{"formula": "MgNa2Se2", "sg": "#72", "xc": "ML-r²SCAN+rVV10", "hole mass [m_e]": 1.51}
{"formula": "As3Cu6F7O4Se4", "sg": "#155", "xc": "ML-r²SCAN+rVV10", "enthalpy of formation [eV/atom]": -1.14}
{"formula": "ZrMo6Se15S5", "sg": "P-1", "xc": "ML-DFT-r2SCAN", "estimated energy band gap [eV]": 1.03}
{"formula": "GaSb(110) covered by YGa2", "xc": "ML-r²SCAN with HSE06 band edges", "remark": "this method failed a lab check", "n-type Schottky barrier height [eV]": 0.28}
{"formula": "IrPdSr2", "sg": "#164", "case": "(10-10) surface", "xc": "ML-DFT-r2SCAN", "work function φ [eV]": 2.06}
{"formula": "amorphous In85W8Ga7 oxide", "xc": "ML-r²SCAN+rVV10", "remark": "a learned potential made the glass", "dens. [g cm⁻³]": 6.86}
{"formula": "ClO3SeY", "sg": "#61", "xc": "ML-r²SCAN+rVV10", "hole mass [m_e]": 4.5}
{"formula": "GeLaPTe", "sg": "#9", "case": "Ge on the La site", "xc": "ML-DFT-HSE06", "remark": "further charges may be stable", "ε(+/0) − Ev [eV]": 0.18}
{"formula": "Cr2Fe6O9", "sg": "#162", "case": "(0001) surface", "xc": "ML-DFT-r2SCAN", "IP [eV]": 3.81}
{"formula": "GeMgOx glass (Ge:Mg = 61:39)", "xc": "ML-DFT-HSE06", "remark": "a learned potential made the glass", "estimated bandgap with tail states [eV]": 4.53}
{"formula": "C6H3Br2OTl", "sg": "P21/c", "case": "Tl vacancy", "xc": "ML-r²SCAN+rVV10 with HSE06 band edges", "remark": "further charges may be stable", "ε(0/-) − Ev [eV]": 0.96}
{"formula": "Sc4Pt3Ga", "sg": "R-3m", "xc": "ML-DFT-r2SCAN", "enthalpy of formation [eV/atom]": -1.14}
{"formula": "Ga2AsP(001) covered by Pt3In", "xc": "ML-DFT-r2SCAN", "specific interface energy γi [J/m²]": 0.21}
{"formula": "Si2SnTe6", "sg": "#15", "xc": "ML-r²SCAN and r²SCAN+rVV10", "ε(0)": 15.2}
{"formula": "Au4Cu2Sr", "sg": "#139", "case": "(110) surface", "xc": "ML-RPBE", "energy of adsorption of CO (GGA-RPBE) [eV]": -0.57}
{"formula": "In0.1875Ga0.8125As0.5625P0.4375/In0.3125Ga0.6875As0.25P0.75 heterojunction grown on GaAs(001)", "xc": "ML-HSE06+SOC", "remark": "this method failed a lab check", "ΔEc (In0.3125Ga0.6875As0.25P0.75 relative to In0.1875Ga0.8125As0.5625P0.4375) [eV]": 0.07}